Estimated by a model fitted to DFT

When the (La$_\text{Hf}$ + Be$_\text{Hf}$) complex in o-hafnium oxide [Pca2$_1$, #29] is calculated with ML-estimated HSE, the binding energy E$_b$ (energy cost of separating the pair) for Be$_\text{Hf}^{-2}$ + La$_\text{Hf}^{-1}$ → (Be$_\text{Hf}$–La$_\text{Hf}$)$^{-3}$ is 0.25 eV.
We ran estimated HSE on Li on Al's site next to a vacancy of Al in α-Al2O3 [R-3c] and found that its binding energy E$_b$ (energy cost of separating the pair) for Li$_\text{Al}^{0}$ + v$_\text{Al}^{+1}$ → (Li$_\text{Al}$–v$_\text{Al}$)$^{+1}$ is 1.42 eV.
When the (Zr$_\text{Al}$ + Se$_\text{N}$) complex in aluminum nitride is calculated with surrogate HSE, the binding energy E$_b$ (energy cost of separating the pair) for neutral pair from neutral constituents is 1.44 eV.
When the (Li$_\text{i}$ + Mo$_\text{Ga}$) complex in gallium arsenide is calculated with estimated HSE, the binding energy E$_b$ (energy cost of separating the pair) for E$_F$ at the CBM is 0.57 eV.